At the ML-r2SCAN+rVV10 level, Ac₂PtSe (R3̄m) shows a shear modulus μ of 28.1 GPa.